Surrogate-model predictions for possibly hypothetical materials (not calculations).

ZnHfS₃ (R3c) by ML-HSE06 → formation enthalpy -1.35 eV per atom
Cu₂Mn₂O₇ (Fdd2), at a temperature of 300 K by ML-r²SCAN+U → isotope-pure lattice thermal conductivity (LTC) 2.68 W/(m·K)
RbMg₃Sn₄BiSb₆ (C222₁) by ML-HSE06 → optical dielectric constant 14.8
interface between Pt(001) and WC-terminated W₂C(110) (ζ-Fe2N structure) by ML-r²SCAN+rVV10 (remark: this method failed a lab check) → separation work 4.87 J m-2
BaSnO3/NaNbO3 on Sr0.5Pb0.5SnO3(001) by an ML model of a dielectric-dependent hybrid+SOC (remark: this method failed a lab check) → valence band offset (BaSnO₃ relative to NaNbO₃) -0.67 eV
Tl₃PS₄ (thallium tetrathiophosphate) (Pnma), sulfur vacancy defect (Vac_S), under the most favorable growth conditions for the defect by ML-r²SCAN+rVV10 with HSE06 band edges (remark: further charges may be stable) → formation energy ΔEf with the Fermi level at the center of the bandgap 0.87 eV
In₀.₃₁₂₅Ga₀.₆₈₇₅As₀.₈₇₅Sb₀.₁₂₅/In₀.₆₂₅Ga₀.₃₇₅P, (001) orientation, at the in-plane lattice constant of InP by ML-HSE06+SOC (remark: this method failed a lab check) → valence band offset (In₀.₃₁₂₅Ga₀.₆₈₇₅As₀.₈₇₅Sb₀.₁₂₅ relative to In₀.₆₂₅Ga₀.₃₇₅P) 0.46 eV
Rb₂BaZn₂S₄ (C2/m) by ML-G0W0 with spin-orbit coupling → predicted E_gap 3.83 eV